Compound & Space group & Case & Theory & Remark & Result \\
\hline
MgCdZn2Se4 & I-42m & at 300 K & ML-r²SCAN+rVV10 & - & κ$_{lat}$ without phonon-isotope scattering 7.1 W/m·K \\
AuSiSb & C2 & - & ML-r2SCAN & - & electronic dielectric constant 25.9 \\
a-Y$_{2}$O$_{3}$-SiO$_{2}$-Ta$_{2}$O$_{5}$ (molar ratio 27.7:54:18.2) & - & - & ML-HSE06 & a learned potential made the glass & estimated E$_{g}$ (with band tails) 5.20 eV \\
Mg17Ta13N24 & P2/c & - & ML-r2SCAN & - & estimated band gap 0.00 eV \\
GaSb/MgSe$_{0.8125}$Te$_{0.1875}$ heterojunction, strained to InP (110) & - & - & ML-HSE06 + SOC & this method failed a lab check & CBM of MgSe$_{0.8125}$Te$_{0.1875}$ relative to GaSb 0.24 eV \\
Ru3Al on amorphous Al2O3 & - & - & ML-r2SCAN & a learned potential made the glass & ideal work of separation with unrelaxed surfaces 1.84 J m-2 \\
Ge(111)–RhGe interface & - & - & ML-r2SCAN & - & interfacial energy 0.80 J m-2 \\
CuLaO(SbO$_{4}$) & P2$_{1}$/c & (100) facet, from the bulk band edges & ML-HSE06 & - & valence band maximum below the vacuum level 7.00 eV \\
Ag$_{2}$ZnCoF$_{6}$ (silver zinc cobalt fluoride) & P2$_{1}$/c & (001) facet, from the bulk band edges & ML-HSE06 & - & valence band maximum below the vacuum level 6.89 eV \\
Rb$_{2}$Sc$_{2}$HfS$_{6}$ (rubidium scandium hafnium sulfide) & C2/m & - & ML-r²SCAN+rVV10 & - & electron effective mass m* 0.80 mₑ \\
NiBi & Fm-3m & (110) surface & ML-r2SCAN & - & E$_{surf}$ 0.59 J m-2 \\
Ni15IrZn4 & P4/mmm & (001) surface & ML-LDA & - & E$_{surf}$ 2.44 J m-2 \\
La$_{3}$NiSiS$_{7}$ & P2 & - & ML-r2SCAN & without LO-TO splitting & maximum zone-center phonon frequency (no LO-TO splitting) 556 cm⁻¹ \\
SiCl2F2 & C2/c & - & ML-r²SCAN+rVV10 & - & ΔH$_{f}$ -2.44 eV per atom \\
NaAuF4 & I4/mcm & (213) surface & ML-RPBE & - & energy of hydrogen adsorption with the revised Perdew–Burke–Ernzerhof (RPBE) functional -0.55 eV \\
ThLi$_{2}$Si$_{2}$ (thorium lithium silicide) & I4/mmm & - & ML-r²SCAN, quasi-harmonic to first order & - & mean linear thermal expansion coefficient at 300 K from r2SCAN 14.4 ×10⁻⁶ K⁻¹ \\
amorphous La0.7Be0.3O1.35 on Ga2AsSb & - & - & ML-r²SCAN with hybrid band edges & a learned potential made the glass; this method failed a lab check & electron tunneling barrier 2.68 eV \\
Ba$_{2}$Ti$_{4}$O$_{9}$F$_{2}$ & C2/m & Ba-site Nd, in the growth that favours it most & ML-r²SCAN with HSE06 band edges & further charges may be stable & defect formation energy E^f for a mid-gap Fermi level -1.42 eV \\
HgTiO3 & C2/m & at 300 K & ML-r2SCAN & - & κ$_{lat}$ without phonon-isotope scattering 3.5 W/m·K \\
HfRh$_{3}$Si (hafnium rhodium silicide) & Pm$\bar{3}$m & (100) facet & ML-r2SCAN & - & workfunction 4.24 eV \\
Zn$_{0.1875}$Cd$_{0.8125}$Se/In$_{0.6875}$Al$_{0.3125}$As heterojunction, strained to InP (001) & - & - & ML-HSE06 + SOC & this method failed a lab check & CBM of In$_{0.6875}$Al$_{0.3125}$As relative to Zn$_{0.1875}$Cd$_{0.8125}$Se 0.24 eV \\
Ba$_{2}$NiAs$_{2}$ (barium nickel arsenide) & Ibam & - & ML-HSE06 & - & estimated band gap 0.00 eV \\
bismuth scandate (BiScO$_{3}$) & Pnma & - & ML-HSE06 & - & ε(0) 53.5 \\
SrHf4N6 & Cmcm & - & ML-HSE06 & - & electronic dielectric constant 7.72 \\